Machine-learning estimates, not calculations

Crystal  Theory  Remark  Interfacial work of separation [J m⁻²]
trigonal Ta₂N(101̄0) deposited on rhombohedral Bi₄Se₃(0001)  ML-estimated r²SCAN+rVV10  -  2.25
rhombohedral perovskite-type LaAlO₃(112̄0) with a Ce(001) overlayer  ML-estimated r²SCAN+rVV10  this method failed a lab check: a work of adhesion's change between two substrates  2.06
rhombohedral KPrS₂(101̄4) deposited on rhombohedral NaInS₂(101̄4)  ML-estimated r²SCAN+rVV10  -  0.5
Im-3m W(110) on I-42m NiSi3P4(102)  ML-estimated r²SCAN+rVV10  this method failed a lab check: work of separation  3.28
monoclinic MoO₂(101̄) deposited on orthorhombic IrGe(011)  ML-estimated r²SCAN+rVV10  -  0.95
Im-3m W(111) on I4/mmm Ba4As2O(101)  ML-estimated r²SCAN+rVV10  this method failed a lab check: work of separation  1.39
trigonal SnS₂(0001) deposited on orthorhombic ZnO₂H₂(010)  ML-estimated r²SCAN+rVV10  -  0.33
hexagonal RhTe(101̄0) deposited on cubic LiZnN(100)  ML-estimated r²SCAN+rVV10  this method failed a lab check: work of separation  0.9
orthorhombic BaI₂(100) deposited on tetragonal Cu₂WS₄(001)  ML-estimated r²SCAN+rVV10  -  0.19
tetragonal IrO₂(101) deposited on hexagonal Re(101̄0)  ML-estimated r²SCAN+rVV10  -  4.4
tetragonal Pd₄S(110) deposited on hexagonal Ru(101̄0)  ML-estimated r²SCAN+rVV10  -  4.03
cubic SrMg(110) deposited on SiC(110) (F4̄3m)  ML-estimated r²SCAN+rVV10  this method failed a lab check: work of separation  2.14
monoclinic CuAl(001) deposited on cubic TmMg(100)  ML-estimated r²SCAN+rVV10  -  3.21
Fd-3m SrPd2(110) on Fd-3m Ge(110)  ML-estimated r²SCAN+rVV10  this method failed a lab check: work of separation  2.46
wurtzite-type BeO(101̄0) with an Al(001) overlayer  ML-estimated r²SCAN+rVV10  this method failed a lab check: a work of adhesion's change between two substrates  0.41
Pm-3n Nb3Sn(100) on I-4 Cu2ZnSnS4(100)  ML-estimated r²SCAN+rVV10  this method failed a lab check: work of separation  2.72